At the ML-r2SCAN+rVV10 level, CuNb2F12 [P-1] shows a transverse sound speed of 1.91 km/s.
At the ML-r2SCAN level, AgGe₄Ni₃Y₂ [#21] shows a transverse sound speed of 2.58 km/s.
At the ML-r2SCAN level, Ba₄Ir₂Mg₈Ru₂Sn₉ [#38] shows a transverse sound speed of 2.13 km/s.
According to ML-r2SCAN, C₆OsPt₅V₂Zr₈ [#40] has a transverse sound speed of 3.05 km/s.
According to ML-r2SCAN, GdGe₂Si₂ [#129] has a transverse sound speed of 2.33 km/s.
At the ML-r2SCAN+rVV10 level, IrNd₄SSe₂ [#10] shows a transverse sound speed of 2.21 km/s.
At the ML-r2SCAN level, ZrNi5Zn7 [Imm2] shows a transverse sound speed of 2.68 km/s.
At the ML-r2SCAN level, Hf2Ti3Ga4 [Fm-3m] shows a transverse sound speed of 2.72 km/s.
According to ML-r2SCAN, NaO₁₂RuSb₅ [#2] has a transverse sound speed of 2.69 km/s.
According to ML-r2SCAN, Ca₂F₂₀La₃Pr₃S [#6] has a transverse sound speed of 2.77 km/s.
At the ML-r2SCAN level, C₂Nd₂V [#136] shows a transverse sound speed of 3.04 km/s.
According to ML-r2SCAN, Ga₄HfY₃ [#123] has a transverse sound speed of 2.25 km/s.
According to ML-r2SCAN, YVRuGa2 [I-4m2] has a transverse sound speed of 2.24 km/s.
At the ML-r2SCAN level, Mg3GaB2Rh5Au4 [Cm] shows a transverse sound speed of 2.36 km/s.
At the ML-r2SCAN level, KP₂PrS₆ [#14] shows a transverse sound speed of 2.12 km/s.
At the ML-r2SCAN level, Sb₃Y₄Zn [#123] shows a transverse sound speed of 2.52 km/s.
At the ML-r2SCAN+rVV10 level, BaI₂O₆ [#5] shows a transverse sound speed of 1.79 km/s.
At the ML-r2SCAN+rVV10 level, La₃S₇Sc₂ [#12] shows a transverse sound speed of 2.95 km/s.
According to ML-r2SCAN+U, CrLiMo₂O₈ [#2] has a transverse sound speed of 2.88 km/s.
At the ML-r2SCAN level, Mg₃PdZn₈ [#160] shows a transverse sound speed of 2.84 km/s.
According to ML-r2SCAN, Au₃Ca₂GaGe₄ [#115] has a transverse sound speed of 1.49 km/s.
According to ML-r2SCAN, Al₃Ba₃Ga₄Ge₃Zn₂ [#107] has a transverse sound speed of 2.50 km/s.
At the ML-r2SCAN level, N₃TiY₄ [#194] shows a transverse sound speed of 3.60 km/s.
At the ML-r2SCAN level, Al₆CoCu₅ [#65] shows a transverse sound speed of 3.37 km/s.